Surrogate-model predictions (not first-principles results):

With an ML model of the study of adsorption in HSE06 (starting from r²SCAN's structures), we obtain for the (100) Sc3InO surface (space group Pm-3m, cubic) an Ead of H using HSE06 of -0.98 eV.